ML estimates for materials that may not exist:

Compound, Space group, Theory, Remark, Result
Al(111)/HfSe2 monolayer junction, -, ML-r2SCAN+rVV10, -, ideal work of separation (unrelaxed) 0.49 J/m2
La3Sc3B2S4, P6/mmm, ML-r2SCAN meta-GGA, -, shear modulus of elasticity 56 GPa
Zn(10-10)/ZrSe2 monolayer junction, -, ML-r2SCAN+rVV10, -, ideal work of separation (unrelaxed) 0.49 J/m2
LiZnAs, P4/nmm, ML-HSE06 hybrid DFT, -, electronic part of the relative permittivity (εel) 9.8
Ge2SeTe, Pmn21, ML-HSE06 hybrid DFT, -, predicted energy band gap 0.60 eV
Mg4AsSe3, Pm-3m, ML-r2SCAN meta-GGA, -, predicted energy band gap 0.00 eV
Ba2Mg3Ge3O12, Cmmm, ML-r2SCAN meta-GGA, -, shear modulus of elasticity 46.4 GPa
CuZn(110) deposited on SiO2(110) (rutile type), -, ML-r2SCAN+rVV10 with HSE06 band edges, -, n-type Schottky barrier height 3.31 eV
"a-Te-Sb-As (32 at.% Sb and 24 at.% As, balance Te)", -, ML-r2SCAN+D3, a learned potential made the glass, energy of formation 0.05 eV atom⁻¹
Ca2AgN, R3m, ML-r2SCAN+rVV10, -, predicted energy band gap 0.09 eV
BaSr2ZnSe4, Cmcm, ML-r2SCAN+rVV10, -, bulk elastic modulus 43.5 GPa
Ca(111) deposited on rhombohedral perovskite-type LaAlO3(10−10), -, ML-r2SCAN+rVV10 with HSE06 band edges, -, n-type Schottky barrier height 0.84 eV